Properties predicted by machine learning for known or invented materials (not first-principles results).

Compound; Symmetry; Case; Functional; Result
Na8(O2)(OH)6; P-1; -; ML-DFT-r2SCAN; average lattice thermal conductivity κ_L at room temperature without isotope scattering (Boltzmann transport equation, r2SCAN) 1.93 W m-1 K-1
Sc6Cu2P4Se5S2; C222; temperature: 300; ML-r²SCAN+rVV10; average lattice thermal conductivity κ_L at room temperature without isotope scattering (Boltzmann transport equation, r2SCAN) 3.6 W m-1 K-1
Ca7Sc2O10; C2/m; at T = 300 K; ML-DFT-r2SCAN; k_L (no isotope scattering) 8.0 W m-1 K-1
Ba2WO3F4; Cc; at T = 300 K; ML-DFT-r2SCAN; k_L (no isotope scattering) 1.20 W m-1 K-1
thallium bismuth disulfide; I213; at T = 300 K; ML-DFT-r2SCAN; k_L (no isotope scattering) 0.57 W m-1 K-1
CaCl2; P-3m1; at 300 K; ML-r²SCAN+rVV10; k_L (no isotope scattering) 4.6 W m-1 K-1
LiMgVO4; Cm; at T = 300 K; ML-DFT-r2SCAN; k_L (no isotope scattering) 5.9 W m-1 K-1
Nb6Si4Ge2O27; C2/c; -; ML-DFT-r2SCAN; average lattice thermal conductivity κ_L at room temperature without isotope scattering (Boltzmann transport equation, r2SCAN) 8.0 W m-1 K-1
HgZnO2; R-3m; at 300 K; ML-DFT-r2SCAN; k_L (no isotope scattering) 8.2 W m-1 K-1
aluminium antimonide; -; at T = 300 K; ML-DFT-r2SCAN; k_L (no isotope scattering) 61 W m-1 K-1
Sr2CuGaO3Te; P-1; at 300 K; ML-DFT-r2SCAN; k_L (no isotope scattering) 1.89 W m-1 K-1
ThCdAsN; R-3m; -; ML-DFT-r2SCAN; average lattice thermal conductivity κ_L at room temperature without isotope scattering (Boltzmann transport equation, r2SCAN) 5.3 W m-1 K-1
Ca2FeAsO6; P4mm; at T = 300 K; ML-r²SCAN+U; k_L (no isotope scattering) 3.5 W m-1 K-1
K2Sr8Te9; P-1; temperature: 300; ML-r²SCAN+rVV10; average lattice thermal conductivity κ_L at room temperature without isotope scattering (Boltzmann transport equation, r2SCAN) 3.4 W m-1 K-1
SrMg2MoPN3; C2/c; at T = 300 K; ML-DFT-r2SCAN; k_L (no isotope scattering) 4.0 W m-1 K-1
Sr5SnTeS6; C2/m; at T = 300 K; ML-r²SCAN+rVV10; k_L (no isotope scattering) 2.12 W m-1 K-1
CaZn2InF9; P1; temperature: 300; ML-DFT-r2SCAN; average lattice thermal conductivity κ_L at room temperature without isotope scattering (Boltzmann transport equation, r2SCAN) 1.42 W m-1 K-1
Cs2TlZrOF5; I4mm; at 300 K; ML-DFT-r2SCAN; k_L (no isotope scattering) 0.77 W m-1 K-1
Cu4U5O17; P-1; -; ML-DFT-r2SCAN; average lattice thermal conductivity κ_L at room temperature without isotope scattering (Boltzmann transport equation, r2SCAN) 2.05 W m-1 K-1
Li2EuSiS4; I-42m; at T = 300 K; ML-DFT-r2SCAN; k_L (no isotope scattering) 3.02 W m-1 K-1
Rb2HfAg4Te2SeS2; P-1; temperature: 300; ML-r²SCAN+rVV10; average lattice thermal conductivity κ_L at room temperature without isotope scattering (Boltzmann transport equation, r2SCAN) 0.34 W m-1 K-1
ordered Cs0.5Rb0.5AlTe2; C2/c; -; ML-DFT-r2SCAN; average lattice thermal conductivity κ_L at room temperature without isotope scattering (Boltzmann transport equation, r2SCAN) 0.33 W m-1 K-1
MgNb8O14; Pbam; -; ML-DFT-r2SCAN; average lattice thermal conductivity κ_L at room temperature without isotope scattering (Boltzmann transport equation, r2SCAN) 8.6 W m-1 K-1
In3WN5; Pnma; -; ML-DFT-r2SCAN; average lattice thermal conductivity κ_L at room temperature without isotope scattering (Boltzmann transport equation, r2SCAN) 7.3 W m-1 K-1
Cs2In4Sb4Te19; P4/mmm; temperature: 300; ML-DFT-r2SCAN; average lattice thermal conductivity κ_L at room temperature without isotope scattering (Boltzmann transport equation, r2SCAN) 0.35 W m-1 K-1
CaCu2SiSeS3; Cm; at 300 K; ML-r²SCAN+rVV10; k_L (no isotope scattering) 1.69 W m-1 K-1
C14H8CuN8; Cc; at T = 300 K; ML-DFT-r2SCAN; k_L (no isotope scattering) 1.09 W m-1 K-1
Ga2PtO4; P4322; at T = 300 K; ML-DFT-r2SCAN; k_L (no isotope scattering) 19.0 W m-1 K-1
Ra3Sc6W2O18; P2/m; -; ML-DFT-r2SCAN; average lattice thermal conductivity κ_L at room temperature without isotope scattering (Boltzmann transport equation, r2SCAN) 3.3 W m-1 K-1
K5Bi2LiGe8; P212121; -; ML-DFT-r2SCAN; average lattice thermal conductivity κ_L at room temperature without isotope scattering (Boltzmann transport equation, r2SCAN) 0.40 W m-1 K-1
La3Mg16AgS15O6; P-1; at T = 300 K; ML-DFT-r2SCAN; k_L (no isotope scattering) 1.44 W m-1 K-1
K2C5O9N8; P-1; at T = 300 K; ML-DFT-r2SCAN; k_L (no isotope scattering) 0.74 W m-1 K-1